Estimates from a network trained on simulations for known or invented materials (not simulated directly)

With ML-r2SCAN+rVV10, we obtain for the CdF₂(110) (fluorite type)–CuAu(101) interface (remark: this method failed a lab check) a W_sep of 0.95 J m-2.
With ML-DFT-r2SCAN, we obtain for MgZn₂N₂ (Ibca) an electronic part of the relative permittivity (ε_el) of 7.01.
Calculations on RhPd₅ (P6/mmm) with ML-DFT-r2SCAN yield a resistivity ρ at 300 K of 13.1 μΩ·cm.
With ML-DFT-r2SCAN, we obtain for MgLu2F8 (C2/m) an electron band mass of 0.55 m₀.
With ML-DFT-r2SCAN, we obtain for a TiAl₂/BP(001) Schottky junction an interface energy of 1.39 J m-2.
With ML-DFT-r2SCAN, we obtain for a crystalline Mo₃Bi gate on a-Al₂O₃, interfacial oxygen 2 nm⁻² (remark: a learned potential made the glass) an unrelaxed W_ad of 1.44 J m-2.
Calculations on Zn₄MnO₅ (C2/m) with ML-r2SCAN+U and HSE06 yield an electronic part of the relative permittivity (ε_el) of 4.34.
With ML-DFT-r2SCAN, we obtain for the Cu(Cr) alloy at 450 K an intergranular segregation free energy of -0.31 eV.
With ML-DFT-r2SCAN, we obtain for non-crystalline Ta₀.₅₁Si₀.₄Sc₀.₀₉O₂.₂₁ (remark: a learned potential made the glass) an estimated band gap E_g including band-tail states of 3.86 eV.
Calculations on PbP₂Te₄ (C2/c) with ML-r2SCAN+rVV10 yield a bulk elastic modulus of 22.8 GPa.
With an ML model of a learned potential, we obtain for amorphous As25Si15Ge8Te33Se19 a density ρ of 4.40 g/cc.
Calculations on Nb2AgBiO8 (P-1) with ML-DFT-r2SCAN yield an E_f of -1.93 eV per atom.